Compound  Symmetry  Case  Theory  Remark  Result
SrHfO₃–PbZr₀.₅Hf₀.₅O₃ heterointerface grown on SmScO₃(001)  -  -  an ML model of a dielectric-dependent hybrid+SOC  this method failed a lab check  conduction band discontinuity ΔE_c (positive if higher in the second layer) -2.0 eV
SnICl  P3m1  -  ML-r2SCAN  without LO-TO splitting  highest Γ-point phonon frequency 179 cm-1
Bi2Sn2Te5  P-3m1  -  ML-r2SCAN+rVV10  -  mean κ_lat at 300 K with no phonon–isotope scattering (r2SCAN phonon BTE) 1.2 W/m·K
amorphous Ni83Si17 oxide  -  -  ML-r2SCAN with HSE06's shift  a learned potential made the glass; this method failed a lab check  predicted Tauc gap energy E_T 4.2 eV
ordered K₀.₅Na₀.₅Si  I4₁/acd, No. 142  vacancy on the K sublattice (V(K)), at the defect's most favorable μ limit  ML-r2SCAN with HSE06 band edges  further charges may be stable  defect formation enthalpy with the Fermi energy at midgap 0.4 eV
Pt(V) alloy at 700 K  -  -  ML-r2SCAN  -  GB segregation free energy 0.0 eV
Na₂PbMnCl₈  Pmmm, No. 47  -  ML-HSE06  -  predicted VBM–CBM gap 0.6 eV
Sc₂IrGa₆  Cmmm, No. 65  -  ML-r2SCAN  -  formation energy -0.6 eV atom⁻¹
Na₃CrO₃N  Pmn2₁, No. 31  -  ML-HSE06  -  electronic part of the relative permittivity (ε_el) 2.8
FePt contact on GaN(000-1)  -  -  ML-r2SCAN  -  interface energy E_int 1.8 J m-2
Be₅Sb₂Te₄  C222₁, No. 20  H interstitial (Hᵢ)  an ML model of the study of a defect (r2SCAN+rVV10, against HSE06's band edges)  further charges may be stable  formation energy of the defect with the Fermi level at mid-gap, under growth conditions that favour it 1.6 eV
Ti₂Co₂SnSe  P-4m2, No. 115  -  ML-HSEsol  without LO-TO splitting  highest Γ-point phonon frequency 308 cm-1
GeSiO4  P3121  N on Ge's site  ML-r2SCAN with HSE06 band edges  further charges may be stable  charge-state transition level (0/−) referenced to the VBM 3.8 eV
LiNb2F11  Ibam  -  ML-r2SCAN  -  formation energy -3.3 eV atom⁻¹
K₂Fe₂Si₂O₇(O₂)  P-1, No. 2  (010)-oriented surface  ML-r2SCAN  -  surface energy γ 0.4 J m-2
amorphous SiO₂/HfO₂ stack with a layer of cerium oxide at a cation areal density of 3.6×10¹⁴ cm⁻²  -  -  ML-r2SCAN  a learned potential made the glass; this method failed a lab check; the HfO2 is largely crystalline  ΔV_T -0.49 V
NiTe₂ contact to 1L-PtSe₂  -  -  ML-r2SCAN+rVV10  -  unrelaxed W_sep 0.3 J m-2
Ge₂₄Sb₁₇Se₅₉ glass (at.%)  -  -  ML-r2SCAN+D3  a learned potential made the glass  predicted gap without tail states 1.6 eV
Au(Hf) alloy at 750 K  -  -  ML-r2SCAN  -  GB segregation free energy -0.2 eV
Li2LaScSe4  P2  -  ML-r2SCAN+rVV10  -  CBM effective mass 0.7 m_0
HfSe₂O₈  C2/c, No. 15  (001)-oriented surface, from the bulk band edges  ML-HSE06  -  ionization energy 10.0 eV
Fd-3m LaPt2(110) on P-4m2 AlInAs2(100) [zincblende (110)]  -  -  ML-r2SCAN+rVV10 with HSE06 band edges  this method failed a lab check  barrier height Φ_Bn 0.7 eV
HfTiS₄ homobilayer  -  -  ML-r2SCAN+rVV10  this method failed a lab check  reversible work of separation per unit interface area 0.29 J m-2
Mo(111) contact to 1L-SnS  -  -  ML-r2SCAN+rVV10 with HSE06 band edges  this method failed a lab check  barrier height Φ_Bn 0.8 eV
interface between Pt₃Sn(111) and Ca-terminated CaSnO₃(010) (orthorhombic perovskite type)  -  -  ML-r2SCAN+rVV10  this method failed a lab check  interfacial cleavage energy 1.1 J m-2
LaAcO₂Te  I4mm, No. 107  (105)-oriented surface  ML-r2SCAN+rVV10  -  surface energy γ 1.0 J m-2
(Ta₂O₅)₀.₃₇(TiO₂)₀.₃₈₄(TeO₂)₀.₁₉₂(SrO)₀.₀₅₅ glass  -  -  ML-r2SCAN with HSE06's shift  a learned potential made the glass; this method failed a lab check  predicted Tauc gap energy E_T 4.2 eV
CaIrF₆  Fm-3m, No. 225  -  ML-r2SCAN  -  B_0 64 GPa
largely disordered CdSc/amorphous ZrO₂, interfacial oxygen 4.5 nm⁻²  -  -  ML-r2SCAN  a learned potential made the glass  rigid work of separation 4.4 J m-2
Ti3Pt on amorphous HfSiO4  -  -  ML-r2SCAN  a learned potential made the glass; this method failed a lab check  effective workfunction Φ_eff 4.0 eV
(SrO)₀.₇₉₅(Ga₂O₃)₀.₂₀₅ glass  -  -  ML-r2SCAN+rVV10  a learned potential made the glass  dens. 4.7 g/cc
interface between Pd(111) and GaPO₄(01−12) (berlinite type)  -  -  ML-r2SCAN+rVV10 with HSE06 band edges  -  barrier height Φ_Bn 2.9 eV